Ag3NbSSe3 in R3m, rhombohedral by ML-r2SCAN meta-GGA -> αh 0.228
Ba3Ca2Al2 in C2/m, monoclinic by ML-r2SCAN meta-GGA -> total DOS at the Fermi energy 0.67 per eV per atom